README: all listed values are machine-learned estimates of what the stated method would give and should not be cited as calculations or measurements. Some random noise has been added.

If you need the binding energy for AlAs with an extra B atom between lattice sites sitting right next to a single Pd interstitial (remark: all defects neutral), ML-predicted HSE06 gives 1.6 eV.
Using ML-predicted HSE06, we find that the association energy (energy released on pairing, with all species neutral) for the 1NN complex of substitutional vanadium on the Ga site with Cd at a site normally held by Ga in GaN is about 3.39 eV.
Question: For the Co_i defect next to Hf on the Al sublattice in Al2O3 (C2/m), what is the binding energy (drop in energy from two distant neutral defects to one neutral pair) in ML-predicted HSE06? Answer: about 1.0 eV.
ML-predicted HSE06 puts the pair binding energy for ZrSiO4 (I41/amd) with H occupying one O site sitting right next to an extra W atom between lattice sites (remark: all defects neutral) at 3.1 eV.
For reference, the ML-predicted HSE06 binding energy (energy released when two neutral defects form a neutral pair) for a defect pair in α-Al2O3 with one Au atom in place of a host Al atom next to the B interstitial is 7.55 eV.
The entry for one C atom in place of a host O atom adjacent to Sc at an interstitial site in Y2O3 records the ML-predicted HSE06 defect-pair binding energy (all species neutral, positive for attraction) as 5.8 eV.
Based on ML-predicted HSE06, the binding energy (cost of moving the two defects far apart, all species neutral) for Co at a site normally held by Mg and a vacancy on the O sublattice on neighbouring sites in MgO is estimated at 1.50 eV.
